Crystal	Space group	Method	Direct optical absorption onset E_onset at 10 μm⁻¹ [eV]
ScCaO2Br	P-6c2, #188	ML-r2SCAN shifted to the HSE06 gap	6.05